Estimates from a network trained on simulations:

| Crystal | Symmetry | System | Theory | Remark | Result |
|---|---|---|---|---|---|
| Fe2RhN2 | I4/mmm, #139 | - | ML-r2SCAN | - | phonon free energy at 50 K 58.6 meV per atom |
| Fe7CoSi3C36 | I4/mmm, #139 | - | ML-r2SCAN | - | energy width ΔE of the hyperbolic window 0.005 eV |
| Rb3AcV2O8 | P2/c, #13 | - | ML-HSE06 | - | estimated lowest direct bandgap including spin-orbit interaction 5.29 eV |
| Tb6TeO12 | R-3 | - | ML-r2SCAN | - | binding energy of the electron polaron 158 meV |
| Zr21In2Ge6BC10 | P-62m | - | ML-r2SCAN | - | ε_2^inter(1 eV) 26.4 |
| Ra3Sr5Mo8O24 | P222, #16 | - | ML-r2SCAN+U shifted to the HSE06 gap | - | refractive index n_c at 589 nm 2.45 |
| Ac2AlSbO7 | Imma, #74 | - | ML-HSE06 | - | estimated E_g^dir 4.05 eV |
| Ba2MnTiO5 | Ima2, #46 | - | ML-r2SCAN shifted to the HSE06 gap | - | direct-transition absorption onset at α = 10 × 10⁴ cm⁻¹ 3.95 eV |
| Co2AuS | P21/m | neutral Au vacancy, Au-rich | ML-r2SCAN | - | defect formation energy without geometry optimisation 0.65 eV |
| DyNiSn | P-62m, #189 | - | ML-r2SCAN | probably metallic, and in good metals electrons carry most of the heat | κ_L,min 0.707 W/m·K |
| ZnCuSi | F-43m, #216 | - | ML-r2SCAN | - | ε_2^inter(5 eV) 7.42 |
| MnCd4In2Te5Se3 | P21 | - | ML-r2SCAN | - | phonon free energy at 600 K -230 meV per atom |